Estimates for ideal, clean interfaces

* film of orthorhombic HfSi(210) on cubic RbHgF3(100): ML-estimated r2SCAN+rVV10 (remark: this method failed a lab check: work of separation) work of separation 2.9 J/m^2
* film of L12 VIr3(111) on trigonal Ti3O(10-10): ML-estimated r2SCAN+rVV10 work of separation 4.66 J/m^2
* Fm-3m PtIn2(111) on I-42m Cu2WS4(001): ML-estimated r2SCAN+rVV10 (remark: this method failed a lab check: work of separation) work of separation 0.44 J/m^2
* film of cubic YH2(110) on cubic Nb3Ge(110): ML-estimated r2SCAN+rVV10 work of separation 2.6 J/m^2
* Fd-3m Gd2Ti2O7(110) on F-43m InP(110): ML-estimated r2SCAN+rVV10 work of separation 0.65 J/m^2
* film of β-W(111) on zircon-type YVO4(100): ML-estimated r2SCAN+rVV10 (remark: this method failed a lab check: work of separation) work of separation 2.1 J/m^2
* film of hexagonal BeO(10-10) on cubic YNiBi(110): ML-estimated r2SCAN+rVV10 work of separation 0.91 J/m^2
* film of WC-type MoP(10-10) on antifluorite Rh2P(110): ML-estimated r2SCAN+rVV10 work of separation 2.78 J/m^2
* Fd-3m TiW(111) [bcc (111)] on Pm-3m ZrRu(110): ML-estimated r2SCAN+rVV10 work of separation 3.82 J/m^2
* Fm-3m Co2MnSi(110) on Fm-3m Rb2S(110): ML-estimated r2SCAN+rVV10 (remark: this method failed a lab check: work of separation) work of separation 0.96 J/m^2
* film of NaCl-type NdTe(100) on tetragonal Ni3P(100): ML-estimated r2SCAN+rVV10 work of separation 2.25 J/m^2
* Pm-3m CsCl(110) on Cmcm CsCuO(110): ML-estimated r2SCAN+rVV10 work of separation 0.33 J/m^2
* film of hexagonal Dy(0001) on hexagonal WSe2(0001): ML-estimated r2SCAN+rVV10 (remark: this method failed a lab check: work of separation) work of separation 1.23 J/m^2
* Pm-3m VRh3(100) on P63/mmc Lu(10-10): ML-estimated r2SCAN+rVV10 work of separation 4.71 J/m^2
* film of rhombohedral MoB2(10-14) on L21 Co2FeAl(100): ML-estimated r2SCAN+rVV10 work of separation 3.89 J/m^2
* F-43m AlAs(111)A on F-43m CuBr(111)A: ML-estimated r2SCAN+rVV10 work of separation 1.21 J/m^2
* film of orthorhombic YGe3(010) on cubic CdTe(110): ML-estimated r2SCAN+rVV10 (remark: this method failed a lab check: work of separation) work of separation 1.28 J/m^2
* Pm-3m MgAg(111) on P63/mmc Pt2B(0001): ML-estimated r2SCAN+rVV10 work of separation 3.14 J/m^2
* film of rhombohedral ScCl3(0001) on hexagonal AlN(0001)A: ML-estimated r2SCAN+rVV10 work of separation 1.01 J/m^2
* film of orthorhombic CrB(111) on rhombohedral CaUO4(01-12): ML-estimated r2SCAN+rVV10 (remark: this method failed a lab check: work of separation) work of separation 1.58 J/m^2
* Pt(001) on TiSi2(001) (C49 structure): ML-estimated r2SCAN+rVV10 (remark: this method has passed no lab check, and failed one on pairs that react) work of separation 5.21 J/m^2
* film of rhombohedral RbErO2(0001) on cubic CsPbBr3(100): ML-estimated r2SCAN+rVV10 work of separation 0.29 J/m^2
* Mo(110)/scheelite-structured SrMoO4(001) interface: ML-estimated r2SCAN+rVV10 (remark: this method failed a lab check: a work of adhesion's change between two substrates) work of separation 1.52 J/m^2
* film of hexagonal Cr2AlC(0001) on tetragonal CuGaSe2(103): ML-estimated r2SCAN+rVV10 (remark: this method failed a lab check: work of separation) work of separation 2.88 J/m^2